Calculated results with some random noise added

approximate HSE06 predicts that the Y_Zr-H_i pair in Hf0.5Zr0.5O2 in hafnia's polar orthorhombic form, with Hf and Zr in alternate (001) planes has a charge-conserving binding energy for Y_Zr(-1) + H_i(+1) → Y_Zr–H_i(0) of 0.16 eV.

approximate HSE06 predicts that Ba on Hf's site next to a vacancy of O in monoclinic HfO2 (P21/c) (remark: at or just beyond a band edge in HSE06) has a position of the -3/-4 level above the VBM of 5.12 eV.

approximate HSE06 gives H at an interstitial site as a nearest neighbour of Li at a site normally held by Al in wurtzite AlN a depth of the +1/0 level below the CBM of 5.03 eV.

approximate HSE06 predicts that a complex of a C_O substitution and zinc substituting for aluminum in α-Al2O3 (remark: C_O–Zn_Al(+3) has rearranged away from the named sites; C_O(+4) may not be converged) has a binding energy for C_O(+4) + Zn_Al(-1) → C_O–Zn_Al(+3) of 3.55 eV.